Formula & Symmetry & Theory & Hole mass [m₀] \\
\hline
monoclinic CaO8P2Ru & C2/m, No. 12 & ML-r²SCAN & 7 \\
NH4AgWO4 & I-4 & ML-r²SCAN+rVV10 & 5 \\
LaAs4 & P41212 & ML-r²SCAN & 2.0 \\
hexagonal C4In2KLaO12 & P-6, No. 174 & ML-r²SCAN & 5 \\
monoclinic F8Mn2Zr & C2/m, No. 12 & ML-r²SCAN+U & 17 \\
Rb6AuBr2Cl3 & C2/m & ML-r²SCAN+rVV10 & 6 \\
trigonal Bi4O18Si5Sn & P312, No. 149 & ML-r²SCAN & 1.7 \\
orthorhombic AlO5ScSi & Pmma, No. 51 & ML-r²SCAN & 2.6 \\
LaTi7O12 & P1 & ML-r²SCAN+U & 13 \\
Na4Si2P3S5 & P42/mnm & ML-r²SCAN & 3.1 \\
Fr2CsMn3F9 & P-1 & ML-r²SCAN & 28 \\
Cs4Ni3Sn2Bi3Au7 & P-1 & ML-r²SCAN & 1.1 \\
tetragonal F6KNb & P42/mcm, No. 132 & ML-r²SCAN & 13 \\
RbTlFe2Br8 & P-1 & ML-r²SCAN+U+rVV10 & 5 \\
trigonal F6NaRuZn & P-31c, No. 163 & ML-r²SCAN & 29 \\
triclinic GdO16VZr6 & P1, No. 1 & ML-r²SCAN & 4 \\
monoclinic La2N7P3 & C2/c, No. 15 & ML-r²SCAN & 1.9 \\
triclinic B11H18O4 & P1, No. 1 & ML-r²SCAN+rVV10 & 13 \\
monoclinic Ca3K2O10Si3 & C2/c, No. 15 & ML-r²SCAN & 7 \\
orthorhombic BrF2O2Tl & Pca21, No. 29 & ML-r²SCAN & 4 \\
monoclinic BaNp2Rb3Se6 & C2/m, No. 12 & ML-r²SCAN+rVV10 & 5 \\
monoclinic CrKNiO10Sb2Zr & Cm, No. 8 & ML-r²SCAN+U & 11 \\
monoclinic CKNSe & P21/c, No. 14 & ML-r²SCAN & 3 \\
Ba4Sr2BeZn2Sb6 & Ibam & ML-r²SCAN+rVV10 & 0.4 \\
monoclinic H4O2PuTl2 & C2/m, No. 12 & ML-r²SCAN+rVV10 & 6 \\
tetragonal Ca2O4Si & I4/mmm, No. 139 & ML-r²SCAN & 1.4 \\
monoclinic B5O10YZn & P21/c, No. 14 & ML-r²SCAN & 10 \\
tetragonal As4Sr5 & I4/mmm, No. 139 & ML-r²SCAN+rVV10 & 0.9 \\
monoclinic HoLiO5Te & C2/c, No. 15 & ML-r²SCAN & 3 \\
monoclinic Ba2H2Mn3O16P4 & P21/c, No. 14 & ML-r²SCAN+U & 20 \\
trigonal F6GaI6LaSr4 & P-3m1, No. 164 & ML-r²SCAN+rVV10 & 1.5 \\
monoclinic CaCu2HgO6Sr2 & Pm, No. 6 & ML-r²SCAN & 0.6 \\